* La2Mg3Zn3Au (space group P2/m): ML-DFT-r2SCAN real dielectric function ε1(633 nm) -10.6